Machine-learning estimates, not calculations

When Li(110) on CoO-ended PtCoO2(01−11) (delafossite structure) is calculated with ML-predicted r2SCAN+rVV10 (remark: this method has passed no lab check, and failed one on pairs that react), the ideal work of separation is 2.66 J/m².
We ran ML-predicted r2SCAN+rVV10 on a Ti2AlN(0001) [P63/mmc]/Be2C(111) [Fm-3m] stack (remark: this method failed a lab check: work of separation) and found that its ideal work of separation is 4.09 J/m².
When a PdS(001) [P42/m]/LaSF(001) [P4/nmm] stack is calculated with ML-predicted r2SCAN+rVV10, the ideal work of separation is 0.75 J/m².
We ran ML-predicted r2SCAN+rVV10 on Fm-3m Cu(111) on F-43m InSb(110) (remark: this method failed a lab check: work of separation) and found that its ideal work of separation is 1.5 J/m².
When Fm-3m Co(111) on P63/mmc MnBi(10-10) is calculated with ML-predicted r2SCAN+rVV10, the ideal work of separation is 2.4 J/m².
We ran ML-predicted r2SCAN+rVV10 on a RbAlF4(001) [P4/mbm]/InTaO4(010) [P2/c] stack and found that its ideal work of separation is 0.24 J/m².
When an YAg(100) [Pm-3m]/CsPbBr3(010) [Pnma] stack is calculated with ML-predicted r2SCAN+rVV10 (remark: this method failed a lab check: work of separation), the ideal work of separation is 1.78 J/m².
We ran ML-predicted r2SCAN+rVV10 on a ZrH2(101) [I4/mmm]/Ta2AlC(0001) [P63/mmc] stack and found that its ideal work of separation is 3.44 J/m².
We ran ML-predicted r2SCAN+rVV10 on a Ta2N(11-2-1) [P-31m]/SrF2(111) [Fm-3m] stack (remark: this method failed a lab check: work of separation) and found that its ideal work of separation is 0.78 J/m².
We ran ML-predicted r2SCAN+rVV10 on an YSi2(10-10) [P6/mmm]/IrO2(110) [P42/mnm] stack and found that its ideal work of separation is 3.34 J/m².
We ran ML-predicted r2SCAN+rVV10 on a Co2Si(100) [Pnma]/Tl(10-10) [P63/mmc] stack and found that its ideal work of separation is 2.25 J/m².
When a PrOBr(001) [P4/nmm]/LaSF(001) [P4/nmm] stack is calculated with ML-predicted r2SCAN+rVV10, the ideal work of separation is 0.69 J/m².
When Pm-3m PaIr3(110) on Im-3m Nb(100) is calculated with ML-predicted r2SCAN+rVV10, the ideal work of separation is 5.39 J/m².
When a NiSb2(101) [Pnnm]/CoSn(0001) [P6/mmm] stack is calculated with ML-predicted r2SCAN+rVV10, the ideal work of separation is 2.31 J/m².
We ran ML-predicted r2SCAN+rVV10 on a TaN(10-10) [P-62m]/TiB2(0001) [P6/mmm] stack and found that its ideal work of separation is 6.14 J/m².
We ran ML-predicted r2SCAN+rVV10 on P213 PdGa(110) on P63/m Nb3S4(10-10) and found that its ideal work of separation is 1.68 J/m².
When a CdSnAs2(110) [I-42d]/TiNiSn(110) [F-43m] stack is calculated with ML-predicted r2SCAN+rVV10, the ideal work of separation is 2.43 J/m².
We ran ML-predicted r2SCAN+rVV10 on a Ta2Ni(211) [I4/mcm]/FePt(001) [P4/mmm] stack and found that its ideal work of separation is 5.98 J/m².
We ran ML-predicted r2SCAN+rVV10 on a Pd(111) [Fm-3m]/RbLuSe2(10-14) [R-3m] stack (remark: this method failed a lab check: work of separation) and found that its ideal work of separation is 1.38 J/m².
We ran ML-predicted r2SCAN+rVV10 on a Cu(111) [Fm-3m]/ThN(100) [Fm-3m] stack and found that its ideal work of separation is 2.37 J/m².
When an YPd3(100) [Pm-3m]/SrPd2(100) [Fd-3m] stack is calculated with ML-predicted r2SCAN+rVV10, the ideal work of separation is 2.84 J/m².
We ran ML-predicted r2SCAN+rVV10 on an In(101) [I4/mmm]/BaTe3(100) [P-421m] stack (remark: this method failed a lab check: work of separation) and found that its ideal work of separation is 0.93 J/m².
We ran ML-predicted r2SCAN+rVV10 on Fm-3m Al(111) on R-3m AgInO2(01-12) (remark: this method failed a lab check: work of separation) and found that its ideal work of separation is 1.67 J/m².
When a CuInS2(110) [I-42d]/ZnSiAs2(110) [I-42d] stack is calculated with ML-predicted r2SCAN+rVV10, the ideal work of separation is 1.51 J/m².